Estimates, from a fitted model

Columns: ML-estimated bulk modulus [gigapascals]; ML-estimated Young's modulus E [GPa]; ML-estimated mean atomic volume [Å³ per atom]; ML-estimated melting temperature [kelvins]
Mg2GdTaO6 = 160 216 11.57 2170
KSi6 = 80 128 20.0 1206
Ba3Cd3Mn2Sn5 = 41 60 28.4 1072
GaS3 = 23 38.6 22.6 853
Fe2S3 = 62 95 15.86 1193
TaBi (I41md, No. 109) = 100 125 22.7 1596
Be3Rh2Si6O18 = 130 185 11.11 1780
Ca2C = 51 62 22.7 1564